(SiO2)0.91(BaO)0.09 glass | ML-r²SCAN+rVV10 (remark: a learned potential made the glass) | per-atom formation energy: -3.01 eV per atom
Al41B35N16H8 glass (at.%, mass density 2.204 g cm⁻³) | ML-r²SCAN+rVV10 (remark: a learned potential made the glass) | per-atom formation energy: -0.31 eV per atom
Mo52Ta31B17 glass (at.%) | ML-r2SCAN (remark: a learned potential made the glass) | per-atom formation energy: 0.05 eV per atom
Lu0.37P0.34La0.29O0.79N0.7 glass | ML-r²SCAN+rVV10 (remark: a learned potential made the glass) | per-atom formation energy: -2.51 eV per atom
Sn82O6H12 glass (at.%, mass density 2.188 g cm⁻³) | ML-r²SCAN+rVV10 (remark: a learned potential made the glass) | per-atom formation energy: 0.08 eV per atom
amorphous Al82La10Mg8 oxide | ML-r²SCAN+rVV10 (remark: a learned potential made the glass) | per-atom formation energy: -3.28 eV per atom
(ZrO2)0.646(La2O3)0.22(HfO2)0.134 glass | ML-r²SCAN+rVV10 (remark: a learned potential made the glass) | per-atom formation energy: -3.73 eV per atom
amorphous Ta47Sc23Si21Al9 oxynitride with 50% N | ML-r²SCAN+rVV10 (remark: a learned potential made the glass) | per-atom formation energy: -2.26 eV per atom